Estimates, from a fitted model

Columns: ML-estimated volume per atom [Å³]; ML-estimated microhardness [GPa]; ML-estimated formation enthalpy per atom [eV/atom]; ML-estimated θ_D [kelvins]
InP2H18C6Br3 = 12.70, 1.04, -0.19, 204
CaN0.05P0.95 (P-62m, no. 189) = 23.9, 4.09, -1.17, 395
Ca2ZrS3F2 = 18.10, 3.23, -2.84, 375
LiErP2O7 = 12.24, 5.7, -3.01, 460
Nb2Au = 17.42, 3.67, -0.12, 277
strontium superoxide = 14.53, 2.18, -1.25, 300
KReB2F6 = 14.50, 3.14, -2.59, 222
SrAl2SiO3N2 (P2_12_12_1, no. 19) = 12.39, 11.2, -2.60, 608
Nb2H8WN2O3 = 9.17, 4.20, -0.90, 371
CuSr2CaGe2O8 = 14.18, 5.9, -2.48, 395
RbGe4O4Cl3H2 = 19.59, 1.63, -1.30, 201
Gd3Ga2Si2 = 21.7, 4.96, -0.78, 306
CaSmCuIO3 = 17.31, 4.00, -2.54, 274
HPO3 = 11.27, 2.81, -1.98, 391
Ti0.25Mn0.0025Zr0.2475Hf0.25Sn0.25O2 = 11.44, 9.3, -3.16, 489
LuGe2 = 19.60, 3.19, -0.62, 284
B2W3Se9 = 21.0, 4.33, -0.47, 218
Na5LaW2S2O16 = 13.86, 2.87, -2.26, 337
Sb2Mo3Si4 = 16.12, 7.5, -0.33, 495
Sr3SnH2 = 26.4, 1.89, -0.64, 258
NdZr2 = 26.6, 1.33, -0.06, 210
Zn2FeClO3 = 13.79, 3.88, -1.65, 358
NaCr3C2O7F3 = 11.41, 5.9, -2.19, 480
Ba2NiSi2O7 = 14.64, 6.9, -3.01, 426